Estimated by a model fitted to DFT

Compound	Space group	System	Functional	Remark	Ec − ε(−/2−) [eV]
beta-gallium(III) oxide	C2/m	O–vacancy defect pair (O_{Ga}–V_{O})	ML-estimated HSE06	shallow levels aren't counted	0.26